Mg2RhPt [I4/mmm]; ML-DFT (r2SCAN); reflectance at 450 nm: 57.0 %
AuPt2Zn9 [P6/mmm]; ML-DFT (r2SCAN); reflectance at 450 nm: 60.8 %
Te2IrAgC [P4/mmm]; ML-DFT (r2SCAN); reflectance at 450 nm: 41.4 %
La2Rh5P3 [P4/mbm]; ML-DFT (r2SCAN); reflectance at 450 nm: 45.3 %
SrCo4Sn2 [I4/mcm]; ML-DFT (r2SCAN); reflectance at 450 nm: 46.4 %
La9Co2In3 [P-3m1]; ML-DFT (r2SCAN); reflectance at 450 nm: 50.7 %
Sc5Bi4Au4 [I4/m]; ML-DFT (r2SCAN); reflectance at 450 nm: 52.8 %
CuTe [P4/nmm]; ML-r2SCAN+rVV10; reflectance at 450 nm: 17.5 %
Au3RhIr2In3 [P-62m]; ML-DFT (r2SCAN); reflectance at 450 nm: 46.6 %
SrClAu2 [P4/mmm]; ML-r2SCAN+rVV10; reflectance at 450 nm: 34.4 %
AgAu3Sr5 [P63/mcm]; ML-DFT (r2SCAN); reflectance at 450 nm: 56.8 %
BaBe13 [P4/mbm]; ML-DFT (r2SCAN); reflectance at 450 nm: 48.6 %
ordered Al0.5Ga1.5Ir [Cmmm]; ML-DFT (r2SCAN); reflectance at 450 nm: 38.1 %
Y3CoAg2Sn4Pd3 [C2]; ML-DFT (r2SCAN); reflectance at 450 nm: 46.6 %
ScZrRhIn [P4mm]; ML-DFT (r2SCAN); reflectance at 450 nm: 47.7 %
Ga4CoCu2AgRh8 [Pnma]; ML-DFT (r2SCAN); reflectance at 450 nm: 54.7 %
La2RuZn [P21/m]; ML-DFT (r2SCAN); reflectance at 450 nm: 56.2 %
CoAuZn5 [P4/mmm]; ML-DFT (r2SCAN); reflectance at 450 nm: 59.1 %
Ca2Pd4Sn3Fe [P-4m2]; ML-DFT (r2SCAN); reflectance at 450 nm: 45.2 %
Ba4La15BiTe12I6 [R-3m]; ML-r2SCAN+rVV10; reflectance at 450 nm: 19.0 %
SrIn4 [I4/mmm]; ML-DFT (r2SCAN); reflectance at 450 nm: 65.5 %
Mg4Ag5 [Immm]; ML-DFT (r2SCAN); reflectance at 450 nm: 73.9 %
RhNi2Zr [P4mm]; ML-DFT (r2SCAN); reflectance at 450 nm: 57.3 %
TeAu2Ge2 [P21/c]; ML-DFT (r2SCAN); reflectance at 450 nm: 53.4 %